At the ML-r2SCAN+rVV10 level, Pt₂NiFeMnSe₄ [P2₁/m, no. 11] shows a vibrational free energy at 298 K of -30 meV atom⁻¹.
At the ML-DFT-r2SCAN level, Sr3ZrN [Pm-3m] shows a vibrational free energy at 298 K of -41 meV atom⁻¹.
At the ML-r2SCAN+U level, MoSnY₂H₂O₅ [P1̄, no. 2] shows a vibrational free energy at 298 K of 62 meV atom⁻¹.
At the ML-DFT-r2SCAN level, W₂ErLiO₈ [P2/c, no. 13] shows a vibrational free energy at 298 K of 42 meV atom⁻¹.
According to ML-DFT-r2SCAN, SrCa2Ga4Si6Ge2 [Cm] has a vibrational free energy at 298 K of -8 meV atom⁻¹.
According to ML-r2SCAN+rVV10, C₁₀H₂₀CaN₂O₈Os₂ [P1̄, no. 2] has a vibrational free energy at 298 K of 181 meV atom⁻¹.
According to ML-DFT-r2SCAN, InSnTaO6 [P21] has a vibrational free energy at 298 K of 42 meV atom⁻¹.
At the ML-DFT-r2SCAN level, Rh2Al9 [P21/c] shows a vibrational free energy at 298 K of 7 meV atom⁻¹.
According to ML-r2SCAN+U, NiCu₃MnF₁₃ [P2₁/c, no. 14] has a vibrational free energy at 298 K of 20 meV atom⁻¹.
At the ML-DFT-r2SCAN level, NaC₄ [P1̄, no. 2] shows a vibrational free energy at 298 K of 112 meV atom⁻¹.
At the ML-DFT-r2SCAN level, Ag₂EuCa₃N₃Cl₉ [Cmm2, no. 35] shows a vibrational free energy at 298 K of -20 meV atom⁻¹.
At the ML-r2SCAN+rVV10 level, Sn₂H₃KS₃ [P2₁/c, no. 14] shows a vibrational free energy at 298 K of 39 meV atom⁻¹.
According to ML-r2SCAN+U, potassium manganese phosphate (KMnPO₄) [P1̄, no. 2] has a vibrational free energy at 298 K of 43 meV atom⁻¹.
At the ML-DFT-r2SCAN level, Zr₂YF₁₁ [Ibam, no. 72] shows a vibrational free energy at 298 K of 17 meV atom⁻¹.
At the ML-DFT-r2SCAN level, Hg₄Ag₈Ba₈Se₁₅S₅ [P3̄m1, no. 164] shows a vibrational free energy at 298 K of -63 meV atom⁻¹.
At the ML-DFT-r2SCAN level, Y2OS2 [Pnma] shows a vibrational free energy at 298 K of 5 meV atom⁻¹.
At the ML-r2SCAN+rVV10 level, P₂SeO₆ [P2₁2₁2, no. 18] shows a vibrational free energy at 298 K of 70 meV atom⁻¹.
According to ML-DFT-r2SCAN, Pb₃Na₁₄K₂O₁₄ [Immm, no. 71] has a vibrational free energy at 298 K of 10 meV atom⁻¹.
At the ML-r2SCAN+U+rVV10 level, WRb₂Br₆ [C2/m, no. 12] shows a vibrational free energy at 298 K of -74 meV atom⁻¹.
At the ML-DFT-r2SCAN level, Ta8ZnFe3C5 [P1] shows a vibrational free energy at 298 K of 19 meV atom⁻¹.
According to ML-r2SCAN+U, MoFeCa₂O₆ [C2/m, no. 12] has a vibrational free energy at 298 K of 34 meV atom⁻¹.
At the ML-r2SCAN+rVV10 level, ZnLaRbTe₃ [P4/mmm, no. 123] shows a vibrational free energy at 298 K of -70 meV atom⁻¹.
According to ML-DFT-r2SCAN, HfTiO4 [P21/c] has a vibrational free energy at 298 K of 42 meV atom⁻¹.
At the ML-DFT-r2SCAN level, Al₂Li₂SiO₆ [C222, no. 21] shows a vibrational free energy at 298 K of 75 meV atom⁻¹.